Estimates, from a fitted model

For each compound: ML-estimated band gap energy [eV]; ML-estimated formation energy [eV/atom]; ML-estimated highest optical phonon frequency [wavenumbers]; ML-estimated linear thermal expansion coefficient [10⁻⁶/K]
Sm6Cu0.5Ni0.5Ge2S14 is 2.1 -1.7 413 11
As3K3O10W2 is 3.3 -1.9 923 25
BrMg2N is 3.7 -1.3 497 15
CaIr0.75Pt0.25O3 is 0.27 -1.9 687 9
Rb0.75Cs0.25Cl is 8.1 -2.3 130 40
Bi0.96FeO2.96Se0.04 is 2.3 -1.5 683 9
MoS6Yb2 is 1.4 -1.4 424 12
CuMo2O13PY5 is 1.5 -3.1 898 8
InRbS3 is 2.5 -0.9 403 20
Mg0.92Ca0.08O is 7.4 -3.1 568 12
HoO4Sb is 4.3 -2.7 769 7.0
ILi4O12V3 is 2.9 -2.2 957 20
Mg0.37Mn0.63SiN2 is 3.7 -1.2 967 5.2
AsOOs is 1.5 -0.70 594 6.5
Ba(BiS2)2 is 1.3 -0.9 302 17
Al2FeS4 is 1.9 -1.2 510 10
In0.25Ga0.75As0.2P0.8 is 2.1 -0.46 370 5.7
barium bromochloride is 6.9 -2.8 174 29
Bi1.9Sb0.1Te3 is 0.17 -0.16 138 15
As2GeSe6Tl2 (space group P-3) is 1.3 -0.27 286 19
Cu0.85Pb0.15Se2H2O8 is 3.1 -0.9 1853 16
In0.48B1.52O3 is 5.3 -2.5 1498 10
Sc0.96Tb0.04As2O4 is 3.7 -2.2 830 13
BiEuMo2O9 is 3.1 -2.3 932 8
selenium monoxide is 3.1 -0.55 676 32
AgO4RbS is 4.5 -1.6 1126 23
Sb2Ag2S3Au2Cl8 is 2.1 -0.52 391 23
CoI3 is 1.8 -0.26 224 29
BrO7Sb5 is 2.9 -1.4 691 17
As2S6SiTl2 is 2.1 -0.42 537 20
Eu2ZnCoRe2O11 is 1.5 -2.3 839 8
I2LiO4Tb3 is 4.7 -3.1 603 19